Calculated results with some random noise added

| crystal | case | functional | remark | binding energy (positive if they attract) (between neutral defects) [eV] |
|---|---|---|---|---|
| baddeleyite-type HfO2 | Ba occupying one Hf site immediately neighbouring the Lu_Hf substitutional defect | approximate HSE06 | the host may rearrange around Ba_Hf–Lu_Hf(0); the host may rearrange around Ba_Hf(0) | 0.9 |